| compound | symmetry | case | theory | remark | VBM depth below vacuum [eV] |
|---|---|---|---|---|---|
| lutetium yttrium nitride (LuY3N4) | Cmmm, No. 65 | (010) slab | ML-r2SCAN | - | 3.19 |
| Rb-Ni-Bi-Pt compound Rb6NiBi4Pt | P-43m, No. 215 | (110) slab | ML-r2SCAN+rVV10 | - | 2.38 |
| zinc indium selenide (Zn4In6Se13) | I-43m, No. 217 | (321) slab | ML-r2SCAN | - | 5.84 |
| Sr3Pd2O5(OH)4(11-22) slab | P31m, No. 157 | - | ML-r2SCAN+U+rVV10 | - | 4.90 |
| Sm3MnSnC2N3(0001) slab | R-3, No. 148 | - | ML-r2SCAN+rVV10 | 4f levels left out | 4.52 |
| Pb4Sn3WO13 | R3m | (0001) surface | ML-r2SCAN+rVV10 | - | 5.90 |
| gadolinium yttrium oxide (GdY3O6) | Ia-3, No. 206 | (111) slab | ML-r2SCAN | - | 5.55 |
| cobalt gallium fluoride (CoGa2F9) | P-3m1, No. 164 | (10-10) slab | ML-r2SCAN | - | 9.56 |
| barium tin oxide (BaSn2O5) | Pbam, No. 55 | (201) slab | ML-r2SCAN | - | 5.71 |
| calcium manganese magnesium phosphide (CaMnMgP2) | P-42m, No. 111 | (101) slab | ML-r2SCAN | - | 3.92 |
| sodium calcium oxide (Na2Ca3O4) | R-3m, No. 166 | (0001) slab | ML-r2SCAN | - | 2.24 |
| Li3Mn8O16 | Pm | (001) surface | ML-r2SCAN+U | - | 5.73 |